These calculated values have been blurred a little, so none is exact

{"formula": "zinc-blende GaAs", "sg": "F-43m", "case": "N on As's site next to interstitial H", "xc": "approximate HSE", "remark": "the host may rearrange around N_As–H_i(-1)", "binding energy Eb (energy cost of separating the pair) for N_As× + H_i′ ⇌ (N_As-H_i)′ [eV]": 1.11}
{"formula": "monoclinic HfO2", "sg": "P21/c", "case": "La on Hf's site next to Zr on Hf's site", "xc": "approximate HSE", "binding energy Eb (energy cost of separating the pair) for La_Hf′ + Zr_Hf× ⇌ (La_Hf-Zr_Hf)′ [eV]": -0.38}
{"formula": "alpha-quartz GeO2", "sg": "P3121", "case": "N on O's site next to interstitial H", "xc": "approximate HSE", "binding energy Eb (energy cost of separating the pair) for N_O× + H_i• ⇌ (N_O-H_i)• [eV]": 0.94}
{"formula": "ordered Hf0.5Zr0.5O2", "sg": "Pc, No. 7", "case": "F_O–Sr_Hf, an ordered alloy", "xc": "approximate HSE", "remark": "the host may rearrange around F_O–Sr_Hf(+1)", "binding energy Eb (energy cost of separating the pair) for F_O• + Sr_Hf× ⇌ (F_O-Sr_Hf)• [eV]": 0.11}
{"formula": "sapphire (aluminum(III) oxide)", "case": "Mg_Al–H_i", "xc": "approximate HSE", "binding energy Eb (energy cost of separating the pair) for Fermi level in the middle of the gap [eV]": 0.75}
{"formula": "diamond cubic Si", "sg": "Fd-3m", "case": "B on Si's site next to B on Si's site", "xc": "approximate HSE", "binding energy Eb (energy cost of separating the pair) for B_Si′ + B_Si′ ⇌ (B_Si-B_Si)′′ [eV]": -1.05}
{"formula": "wurtzite GaN", "sg": "P63mc", "case": "Fe on Ga's site next to interstitial N", "xc": "approximate HSE", "binding energy Eb (energy cost of separating the pair) for Fe_Ga× + N_i•• ⇌ (Fe_Ga-N_i)•• [eV]": 0.9}
{"formula": "wurtzite zinc monoxide", "sg": "P63mc, No. 186", "case": "Cl_O–V_Zn", "xc": "approximate HSE", "binding energy Eb (energy cost of separating the pair) for Cl_O• + V_Zn× ⇌ (Cl_O-V_Zn)• [eV]": 1.79}
{"formula": "zinc-blende ZnTe", "case": "P_Te–P_Te", "xc": "approximate HSE", "binding energy Eb (energy cost of separating the pair) for P_Te′ + P_Te′ + 2 h⁺ ⇌ (P_Te-P_Te)× [eV]": 0.03}
{"formula": "monoclinic zirconium(IV) oxide", "sg": "P21/c, No. 14", "case": "Ca_Zr–Y_Zr", "xc": "approximate HSE", "binding energy Eb (energy cost of separating the pair) for Ca_Zr′′ + Y_Zr′ ⇌ (Ca_Zr-Y_Zr)′′′ [eV]": -0.49}
{"formula": "quartz (silicon(IV) oxide)", "sg": "P3221, No. 154", "case": "Al_Si–C_O", "xc": "approximate HSE", "remark": "Al_Si–C_O(-1) is lower with its parts further apart", "binding energy Eb (energy cost of separating the pair) for Al_Si′ + C_O× ⇌ (Al_Si-C_O)′ [eV]": -0.47}
{"formula": "zinc-blende indium monophosphide", "sg": "F-43m, No. 216", "case": "P_In–Sn_In", "xc": "approximate HSE", "binding energy Eb (energy cost of separating the pair) for P_In•• + Sn_In• ⇌ (P_In-Sn_In)••• [eV]": -0.54}